Estimates, from a fitted model

Columns: ML-estimated thermal conductivity k [W/(cm K)]; ML-estimated volume modulus [gigapascals]; ML-estimated melting point [kelvin]; ML-estimated atomic volume Ω [Å³]; ML-estimated Young's modulus E [GPa]
aluminum monoxide: 0.225, 127, 1900, 12.22, 171
ScMnSb: 0.062, 71, 1600, 19.83, 115
K4VSn2O4F9: 0.0130, 32.9, 890, 15.73, 44.1
CuNdTe2 (copper neodymium telluride): 0.0108, 55, 1500, 26.3, 70
AgSmTe2 (silver samarium telluride): 0.0086, 45.4, 1400, 29.4, 56
SmORuSe2: 0.0179, 96, 1500, 18.31, 99
MnPO3: 0.0374, 98, 1300, 11.83, 103
MnAl2Te4 (No. 166): 0.0251, 30.4, 1200, 31.1, 39.9
TmCoSb: 0.0238, 106, 1700, 19.69, 136
lithium indium chloride: 0.0118, 23.2, 740, 21.3, 29.9
Mg-Pb compound Mg0.87Pb0.13: 0.266, 36.7, 790, 23.6, 45.6
AgTlF2: 0.0056, 39.0, 680, 17.78, 28.1
Lu3P5H6Se6O11: 0.0216, 27.6, 800, 16.57, 34.6
CsEuO2 (cesium europium oxide): 0.0256, 70, 1800, 19.74, 85
ZnCu2N2 (zinc copper nitride): 0.123, 130, 1100, 11.10, 126
Be3Zn10Se13 (beryllium zinc selenide): 0.055, 71, 1600, 21.3, 86